Surrogate-model predictions

With ML-estimated r2SCAN+rVV10, we obtain for a film of NbGa3 (101) (I4/mmm) on Zr5Te4 (110) (I4/m) a W_sep of 1.3 J/m2.